Surrogate-model predictions for real and hypothetical materials

zinc beryllium telluride ZnBe2Te3 [Fdd2] by ML-r2SCAN -> energy separation ΔE to the next valence band 0.003 eV